Estimates from a network trained on simulations for real and hypothetical materials (not simulated directly):

ML-r²SCAN shifted to the HSE06 gap run on BaY2B2O8 (space group P42mc, no. 105) finished: direct optical absorption coefficient α at λ = 589 nm = 0.0 per μm